Estimated by a model fitted to DFT

[ML-predicted DFT-HSE06] bixbyite indium oxide, (Cl_O–V_O) defect complex (remark: shallow levels aren't counted): transition level above valence band (+3/+2) = 2.27 eV
[estimated DFT-HSE06] hafnium oxide (space group Pca21), (Mo_Hf–C_i) defect complex: binding energy (positive if they attract) (Mo_Hf(0) + C_i(-1) → Mo_Hf–C_i(-1)) = 1.21 eV
[ML-estimated DFT-HSE06] cassiterite (tin dioxide), (Hf_Sn–Na_Sn) defect complex: binding energy (positive if they attract) (Fermi level at mid-gap) = 0.59 eV
[ML-DFT-HSE06] m-zirconia, (C_Zr–F_O) defect complex: binding energy (positive if they attract) (between neutral defects) = 1.57 eV
[ML-predicted DFT-HSE06] aluminum nitride, (As_N–K_Al) defect complex: binding energy (positive if they attract) (Fermi level at the conduction band's bottom) = 0.07 eV
[ML-DFT-HSE06] magnesium oxide, (P_Mg–Sc_Mg) defect complex: binding energy (positive if they attract) (Fermi level at the valence band's top) = -0.93 eV
[estimated DFT-HSE06] cuprous oxide (space group Pn-3m), (Cd_Cu–Sc_Cu) defect complex (remark: shallow levels aren't counted): transition level above valence band (+2/+1) = 0.8 eV
[ML-DFT-HSE06] beta-gallium oxide, (Mo_Ga–Sb_Ga) defect complex: binding energy (positive if they attract) (Mo_Ga(0) + Sb_Ga(+1) → Mo_Ga–Sb_Ga(+1)) = 0.14 eV
[ML-estimated DFT-HSE06] A-type lanthanum oxide, (As_O–Li_La) defect complex: binding energy (positive if they attract) (As_O(0) + Li_La(-2) → As_O–Li_La(-2)) = 1 eV
[surrogate DFT-HSE06] 2H-molybdenum disulfide (space group P63/mmc), (Al_Mo–O_S) defect complex (remark: shallow levels aren't counted): transition level above valence band (-1/-2) = 0.6 eV
[surrogate DFT-HSE06] silicon, substitutional Ga atom complexed with a vanadium interstitial: binding energy (positive if they attract) (Ga_Si(-1) + vanadium_i(+1) → Ga_Si–vanadium_i(0)) = 0.66 eV
[ML-predicted DFT-HSE06] anatase TiO2 (space group I41/amd), S on O's site next to a vacancy of Ti (remark: shallow levels aren't counted): transition level above valence band (+4/+3) = 1.97 eV
[estimated DFT-r2SCAN] zinc-blende boron arsenide (space group F-43m), migration of the Si interstitial, net charge +4: migration barrier = 2.42 eV
[ML-DFT-r2SCAN] bixbyite scandium oxide (space group Ia-3), migration of the Co interstitial, singly positive: migration barrier = 1.36 eV
[surrogate DFT-HSE06] 4H-silicon carbide (space group P63mc), (S_C–S_C) defect complex: binding energy (positive if they attract) (between neutral defects) = 0.27 eV
[surrogate DFT-HSE06] h-boron nitride (space group P63/mmc), (C_B–Cl_N) defect complex (remark: shallow levels aren't counted): transition level above valence band (+1/-1) = 4.58 eV
[ML-predicted DFT-HSE06] α-tin monoxide (space group P4/nmm), (La_Sn–Ti_Sn) defect complex: binding energy (positive if they attract) (between neutral defects) = 0.11 eV
[ML-estimated DFT-r2SCAN] ordered zinc-blende Si0.5Ge0.5 (space group F-43m), migration of the Sn interstitial, singly negative: migration barrier = 1.04 eV
[ML-predicted DFT-HSE06] wurtzite GaN (space group P63mc), C on Ga's site next to interstitial Ga (remark: shallow levels aren't counted): transition level above valence band (+4/+2) = 0.95 eV
[surrogate DFT-HSE06] calcium fluoride (space group Fm-3m), (As_F–Ca_F) defect complex (remark: shallow levels aren't counted): transition level above valence band (+7/+6) = 1.52 eV
[surrogate DFT-HSE06] 2H-tungsten disulfide (space group P63/mmc), (B_W–B_W) defect complex: binding energy (positive if they attract) (Fermi level at the conduction band's bottom) = -2.03 eV
[surrogate DFT-HSE06] bixbyite Y2O3, pair made of Mn on the Y site and Zr on the Y site: binding energy (positive if they attract) (Mn_Y(-2) + Zr_Y(-1) → Mn_Y–Zr_Y(-3)) = 0.03 eV
[estimated DFT-HSE06] β-silicon nitride, (V_N–V_Si) defect complex (remark: shallow levels aren't counted): transition level above valence band (-1/-2) = 2.52 eV
[ML-estimated DFT-HSE06] InGaZnO4 (space group P2/m), K on Zn's site next to interstitial F, an ordered alloy: binding energy (positive if they attract) (between neutral defects) = 1.27 eV
[ML-DFT-r2SCAN] iridium, Ir-vacancy-assisted migration of Ir-site Ag: migration barrier = 2.5 eV
[ML-predicted DFT-r2SCAN] GaP (space group F-43m), C migration by the vacancy mechanism, zinc-blende, on P's site, paired with a vacancy of P, charge 0: migration barrier = 2.62 eV
[ML-DFT-HSE06] zinc-blende InP (space group F-43m), Ga on P's site next to La on In's site: binding energy (positive if they attract) (Ga_P(+4) + La_In(0) → Ga_P–La_In(+4)) = 0.29 eV
[ML-predicted DFT-r2SCAN] rhombohedral yttrium oxyfluoride (space group R-3m), migration of the Pt interstitial, net charge 0: migration barrier = 1.44 eV
[ML-predicted DFT-HSE06] sinoite (disilicon dinitride oxide), (Cl_N–Cl_N) defect complex (remark: shallow levels aren't counted): transition level above valence band (+2/0) = 3.56 eV
[ML-DFT-HSE06] zinc-blende AlAs (space group F-43m), Si on Al's site next to interstitial Na: binding energy (positive if they attract) (Fermi level at the conduction band's bottom) = 0.12 eV
[ML-estimated DFT-r2SCAN] zinc selenide, migration of the Cr interstitial, singly positive: migration barrier = 0.48 eV
[ML-DFT-HSE06] α-alumina (space group R-3c), (Be_Al–Ti_Al) defect complex: binding energy (positive if they attract) (Fermi level at the conduction band's bottom) = -0.37 eV